According to an ML model of a dielectric-dependent hybrid with spin–orbit coupling, the interface of SrxPb1−xHfO3 (x = 0.5) with BaZrxTi1−xO3 (x = 0.25), (001) orientation, at the in-plane lattice constant of SrSnO3 (remark: this method failed a lab check) has an electron barrier from Sr0.5Pb0.5HfO3 into BaZr0.25Ti0.75O3 of -1.51 eV.
At the ML model of a dielectric-dependent hybrid with spin–orbit coupling level, the interface of BaTixGe1−xO3 (x = 0.75) with SrSnO3, (001) orientation, at the in-plane lattice constant of BaSn0.25Ti0.75O3 (remark: this method failed a lab check) shows an electron barrier from BaTi0.75Ge0.25O3 into SrSnO3 of 0.23 eV.
According to an ML model of a dielectric-dependent hybrid with spin–orbit coupling, the interface of Sr0.5Pb0.5Zr0.75Ti0.25O3 with KxAg1−xTaO3 (x = 0.5), (001) orientation, at the in-plane lattice constant of SrHf0.25Ti0.75O3 (remark: this method failed a lab check) has an electron barrier from Sr0.5Pb0.5Zr0.75Ti0.25O3 into K0.5Ag0.5TaO3 of -0.67 eV.
At the ML model of a dielectric-dependent hybrid with spin–orbit coupling level, the interface of PbTiO3 with KNbO3, (001) orientation, at the in-plane lattice constant of NaNbO3 (remark: this method failed a lab check) shows an electron barrier from PbTiO3 into KNbO3 of -0.59 eV.
At the ML model of a dielectric-dependent hybrid with spin–orbit coupling level, the interface of LaxBi1−xAlO3 (x = 0.5) with LaScO3, (001) orientation, at the in-plane lattice constant of Sr0.5Pb0.5Hf0.75Ge0.25O3 (remark: this method failed a lab check) shows an electron barrier from La0.5Bi0.5AlO3 into LaScO3 of 1.84 eV.
At the ML model of a dielectric-dependent hybrid with spin–orbit coupling level, the interface of LaInO3 with KTaO3, (001) orientation, at the in-plane lattice constant of LaScO3 (remark: this method failed a lab check) shows an electron barrier from LaInO3 into KTaO3 of -1.37 eV.
According to an ML model of a dielectric-dependent hybrid with spin–orbit coupling, the interface of SrxPb1−xHfO3 (x = 0.5) with BaSnO3, (001) orientation, at the in-plane lattice constant of NdScO3 (remark: this method failed a lab check) has an electron barrier from Sr0.5Pb0.5HfO3 into BaSnO3 of -2.05 eV.
At the ML model of a dielectric-dependent hybrid with spin–orbit coupling level, the interface of KNbO3 with Ba0.5Ca0.5Sn0.75Ti0.25O3, (001) orientation, at the in-plane lattice constant of Sr0.5Pb0.5SnO3 (remark: this method failed a lab check) shows an electron barrier from KNbO3 into Ba0.5Ca0.5Sn0.75Ti0.25O3 of 1.46 eV.
According to an ML model of a dielectric-dependent hybrid with spin–orbit coupling, the interface of KTaxNb1−xO3 (x = 0.5) with NaSbO3, (001) orientation, at the in-plane lattice constant of SrTi0.25Ge0.75O3 (remark: this method failed a lab check) has an electron barrier from KTa0.5Nb0.5O3 into NaSbO3 of -0.50 eV.
At the ML model of a dielectric-dependent hybrid with spin–orbit coupling level, the interface of Sr0.5Pb0.5Zr0.25Ti0.75O3 with PbHfO3, (001) orientation, at the in-plane lattice constant of BiAl0.75Sc0.25O3 (remark: this method failed a lab check) shows an electron barrier from Sr0.5Pb0.5Zr0.25Ti0.75O3 into PbHfO3 of 0.45 eV.
According to an ML model of a dielectric-dependent hybrid with spin–orbit coupling, AgNbO3/SrZr0.5Sn0.5O3 on LSAT(001) (remark: this method failed a lab check) has an electron barrier from AgNbO3 into SrZr0.5Sn0.5O3 of 3.26 eV.
According to an ML model of a dielectric-dependent hybrid with spin–orbit coupling, the interface of YScO3 with Ba0.5Sr0.5Sn0.25Ti0.75O3, (001) orientation, at the in-plane lattice constant of BaTiO3 (remark: this method failed a lab check) has an electron barrier from YScO3 into Ba0.5Sr0.5Sn0.25Ti0.75O3 of -2.94 eV.
According to an ML model of a dielectric-dependent hybrid with spin–orbit coupling, the interface of SrHfO3 with KxAg1−xTaO3 (x = 0.5), (001) orientation, at the in-plane lattice constant of SrZr0.5Sn0.5O3 (remark: this method failed a lab check) has an electron barrier from SrHfO3 into K0.5Ag0.5TaO3 of -2.23 eV.
According to an ML model of a dielectric-dependent hybrid with spin–orbit coupling, the interface of PbSnxTi1−xO3 (x = 0.75) with PbSnO3, (001) orientation, at the in-plane lattice constant of Ba0.5Pb0.5SnO3 (remark: this method failed a lab check) has an electron barrier from PbSn0.75Ti0.25O3 into PbSnO3 of -0.42 eV.
At the ML model of a dielectric-dependent hybrid with spin–orbit coupling level, β-Al0.75In0.25GaO3/β-Al0.5Ga1.5O3 on β-In0.25Ga1.75O3(010) (remark: this method failed a lab check) shows an electron barrier from β-Al0.75In0.25GaO3 into β-Al0.5Ga1.5O3 of -0.08 eV.
At the ML model of a dielectric-dependent hybrid with spin–orbit coupling level, the interface of β-AlInxGa1−xO3 (x = 0.5) with β-(AlxGa1−x)2O3 (x = 0.375), (010) orientation, at the in-plane lattice constant of β-Al1.5In0.5O3 (remark: this method failed a lab check) shows an electron barrier from β-AlIn0.5Ga0.5O3 into β-Al0.75Ga1.25O3 of 0.77 eV.
At the ML model of a dielectric-dependent hybrid with spin–orbit coupling level, the interface of β-(AlxGa1−x)2O3 (x = 0.125) with β-Ga2O3, (−201) orientation, at the in-plane lattice constant of β-Al1.25Ga0.75O3 (remark: this method failed a lab check) shows an electron barrier from β-Al0.25Ga1.75O3 into β-Ga2O3 of -0.19 eV.
According to an ML model of a dielectric-dependent hybrid with spin–orbit coupling, NaSbO3/Ba0.5Sr0.5Hf0.25Ti0.75O3 on SrTiO3(001) (remark: this method failed a lab check) has an electron barrier from NaSbO3 into Ba0.5Sr0.5Hf0.25Ti0.75O3 of 1.22 eV.
At the ML model of a dielectric-dependent hybrid with spin–orbit coupling level, the interface of KTaxNb1−xO3 (x = 0.25) with PbTiO3, (001) orientation, at the in-plane lattice constant of NdScO3 (remark: this method failed a lab check) shows an electron barrier from KTa0.25Nb0.75O3 into PbTiO3 of 0.33 eV.
According to an ML model of a dielectric-dependent hybrid with spin–orbit coupling, the interface of SrxPb1−xTiO3 (x = 0.5) with BaTiO3, (001) orientation, at the in-plane lattice constant of NaNbO3 (remark: this method failed a lab check) has an electron barrier from Sr0.5Pb0.5TiO3 into BaTiO3 of -0.17 eV.
According to an ML model of a dielectric-dependent hybrid with spin–orbit coupling, the interface of SrZrO3 with SrZrxTi1−xO3 (x = 0.5), (001) orientation, at the in-plane lattice constant of LaScO3 (remark: this method failed a lab check) has an electron barrier from SrZrO3 into SrZr0.5Ti0.5O3 of -1.05 eV.
At the ML model of a dielectric-dependent hybrid with spin–orbit coupling level, the interface of BaxSr1−xHfO3 (x = 0.5) with LaScO3, (001) orientation, at the in-plane lattice constant of KNb0.5Sb0.5O3 (remark: this method failed a lab check) shows an electron barrier from Ba0.5Sr0.5HfO3 into LaScO3 of 0.71 eV.
According to an ML model of a dielectric-dependent hybrid with spin–orbit coupling, the interface of LaScxIn1−xO3 (x = 0.5) with NaTaO3, (001) orientation, at the in-plane lattice constant of GdScO3 (remark: this method failed a lab check) has an electron barrier from LaSc0.5In0.5O3 into NaTaO3 of -2.55 eV.
At the ML model of a dielectric-dependent hybrid with spin–orbit coupling level, Ba0.5Ca0.5TiO3/KNbO3 on LaSc0.5Lu0.5O3(001) (remark: this method failed a lab check) shows an electron barrier from Ba0.5Ca0.5TiO3 into KNbO3 of -0.48 eV.